NiSi3P4 in Pmn2_1, orthorhombic, (010) slab, from the bulk band edges | ML-HSE06 | E_vac − E_CBM: 4.4 eV
Bi3KO4Cl2 in Amm2, orthorhombic | ML-r²SCAN shifted to the HSE06 gap + SOC | optical birefringence at 589 nm: 0.19
Na4CuAuAs2 in C2/m, at 300 K | ML-r2SCAN | 50% thermal conductivity accumulation frequency: 36 1/cm
Mo2Cu2Zn3CaS12 in R-3c, rhombohedral | ML-r2SCAN | zero-point vibrational energy (ZPVE): 40 meV atom⁻¹
YRuPd2Al4 in R-3m | ML-r2SCAN | free-carrier plasma energy without interband screening: 4.2 eV
zinc monoselenide in F-43m, cubic, Ne(i) center | ML-r²SCAN, against HSE06's band edges | ionization energy of the deepest defect level, measured from the nearer band edge: 0.35 eV
Co4Ga5Al5MnTi in R-3m, rhombohedral | ML-r2SCAN | abs(P(E_F)): 1 %
Ru2WV5 in I4/mmm, tetragonal | ML-r2SCAN | minimum principal-axis bare plasma energy ħω_p,min: 5.0 eV
Co2Cu in P4/nmm, tetragonal | ML-r2SCAN | L* value: 83
Fd-3m ZnAl2O4(111) on P-43m Cu3VSe4(110) | ML-r²SCAN+rVV10 | minimum distance across the interface d_min: 1.9 Å
W3HfRb2O12 in R-3m, rhombohedral | ML-r2SCAN | ab-plane effective electron mass: 1.5 mₑ
CuZr4MgN2 in Cmm2, orthorhombic | ML-r2SCAN | ω_p,min: 2.0 eV